Compound, Method, Remark, Valence band step from the substrate to the film [eV]
"film of cuprite Cu2O(111) on hexagonal MoSe2(0001), fit 2", ML-r2SCAN+rVV10 with HSE06 band edges, -, 0.12
film of orthorhombic RuSb2(010) on cubic Ge(100), ML-r2SCAN+rVV10 with HSE06 band edges, -, -0.75
film of cubic Li3Sb(110) on cubic Ge(110), ML-r2SCAN+rVV10 with HSE06 band edges, -, -0.41
film of tetragonal AlInP2(112) [zincblende (110)] on tetragonal SnO2(110), ML-r2SCAN+rVV10 with HSE06 band edges, -, 2.42
P-3m1 Cs2PtC2(10-10) on I4/mcm Ba3TiS5(001), ML-r2SCAN+rVV10 with HSE06 band edges, -, 1.10
film of rhombohedral LaAlO3(11-20) on orthorhombic Zn2SnO4(100) [spinel (110)], ML-r2SCAN+rVV10 with HSE06 band edges, -, -0.35
"film of tetragonal HgCdTe2(001) [zincblende (100)] on cubic PrN(100), fit 2", ML-r2SCAN+rVV10 with HSE06 band edges, 4f levels left out, -0.12
film of hexagonal ZnO(11-20) on cubic Si(111), ML-r2SCAN+rVV10 with HSE06 band edges, -, -2.06
film of cubic KCl(110) on trigonal Hf2N2S(0001), ML-r2SCAN+rVV10 with HSE06 band edges, -, -2.81
"film of cubic KNiF3(110) on rhombohedral GeTe(11-20), fit 2", ML-r2SCAN+rVV10 with HSE06 band edges, -, -4.05
film of chalcopyrite AgAlTe2(101) on cubic InP(100), ML-r2SCAN+rVV10 with HSE06 band edges, -, 0.12
film of tetragonal La2Pd2O5(110) on tetragonal InGaAs2(100) [zincblende (110)], ML-r2SCAN+rVV10 with HSE06 band edges, -, -1.29
"film of tetragonal PtS(101) on cubic Si(100), fit 2", ML-r2SCAN+rVV10 with HSE06 band edges, -, -0.28
film of hexagonal K3Sb(10-10) on hexagonal Ba4Ta2O9(0001), ML-r2SCAN+rVV10 with HSE06 band edges, -, 3.07
film of monoclinic V2O5(001) on hexagonal SrIn2P2(0001), ML-r2SCAN+rVV10 with HSE06 band edges, -, -2.25
"film of tetragonal XeF2(101) on cubic SrTiO3(100), fit 3", ML-r2SCAN+rVV10 with HSE06 band edges, -, -1.86